crystal  symmetry  method  estimated E$_{gap}$ [eV]
Co1 Pa1 S3 Tl1  Cmcm  ML-HSE06  1.28
Ba3 N7 P3  P2/c  ML-HSE06  4.01